This document contains no calculations or measurements, only machine-learned estimates of what each named method would give. Some random noise has been added.

For the Os(0001)/HfO2(101) (tetragonal zirconia structure) junction incorporating N at 0.43 monolayer coverage (remark: not checked against measurements), the relaxed interfacial work of separation at the estimated r2SCAN level of theory is about 0.7 J/m2.
Our estimated r2SCAN estimate of the segregation energy (energy change on moving the dopant from inside the semiconductor to its most stable interface site) for the Ni interstitial at the ReSi/SiGe(001) interface (remark: an idealized interface) is about -1.5 eV.
For the Zr(0001)/Ti-ended aluminium diboride-type TiB2(0001) interface after the addition of 11.7 atoms/nm² of Si (remark: this method has passed no lab check, and failed one on pairs that react), estimated r2SCAN+rVV10 gives the relaxed adhesion energy (work per area to split the interface, minimized over which surface keeps the impurity) as 4.8 J/m2.
Evaluating the segregation energy for amorphous Sc0.9Hf0.1O1.55 on Si(001) with the Au interstitial at the interface (remark: an idealized interface; a learned potential made the glass) with estimated r2SCAN gives -1.83 eV.
Density functional theory with estimated HSE06 puts the neutral binding energy (referenced to the two isolated neutral defects, positive if pairing is favoured) for a single Ni interstitial paired with one H atom in an interstitial position at nearest-neighbour distance in bulk 2H-WSe2 at about 0.79 eV.
For reference, the estimated r2SCAN solute segregation energy (energy with the dopant at its preferred interface site less that with it in the semiconductor) for one Fe atom in an interstitial position at the interface of NiAs (NiAs type) on Ge(001) (remark: an idealized interface) is -2.7 eV.
For a system consisting of the Rh(001)-on-fluorite-type CaF2(111) interface carrying Cr impurities at 5.9e14 cm⁻² (remark: not checked against measurements), the estimated r2SCAN work of separation (relaxed separated slabs minus the joined interface, per unit area, with the impurity on its preferred side) is about 1.0 J/m².
Note on Pt3Sn(111) in contact with S-ended Ti2SC(0001) (211 MAX structure) across an interface containing O at an areal density of 9.6 nm^-2 (remark: this method has passed no lab check, and failed one on pairs that react): relaxed interfacial work of separation with estimated r2SCAN+rVV10 is about 0.5 J/m2.
The interfacial segregation energy obtained with estimated r2SCAN for an interstitial N atom at the interface of amorphous In0.8Nb0.2O1.7 on Si(001) (remark: an idealized interface; a learned potential made the glass) is -1.8 eV.
The bulk-to-interface segregation energy for substitutional Se on the Si site at the boundary between Si(001) and a film of AuAl2 (fluorite type) (remark: an idealized interface), according to estimated r2SCAN, is -1.9 eV.
In estimated r2SCAN, the bulk-to-interface transfer energy (dopant energy at the best interface site minus that in the semiconductor) associated with Bi substituting for Si at the interface that Si(001) forms with amorphous ScTaO4 (remark: an idealized interface; a learned potential made the glass) is about -0.62 eV.
We report the estimated r2SCAN+rVV10 relaxed work of adhesion for the Pd(001)/cubic perovskite-type SrMoO3(110) boundary decorated with Mn at a dose of 4.5e14 cm^-2 (remark: this method has passed no lab check, and failed one on pairs that react) as 2.3 J/m².
We report the estimated r2SCAN segregation energy (minimum dopant energy over interface sites minus its energy within the semiconductor) for the Li_i defect at the plane of contact between Y and Si(110) (remark: an idealized interface) as about -2.0 eV.
For the relaxed work of separation (impurity left on the energetically preferred surface) for Pd(001) on ζ-Fe2N-type W2C(111) with 5.1e14 C atoms per square centimetre between them (remark: this method has passed no lab check, and failed one on pairs that react), the estimated r2SCAN+rVV10 value is 3.5 J/m².
For the Ag-on-La substitution directly beside an interstitial Zr atom in LaAlO3 (R-3c), the neutral-state binding energy expected from estimated HSE06 is 9.37 eV.
For the Cd(0001)-on-BaWO4(001) (scheelite structure) interface carrying O at 7.9 atoms per nm² (remark: not checked against measurements), the relaxed separation work expected from estimated r2SCAN is about 0.7 J/m².
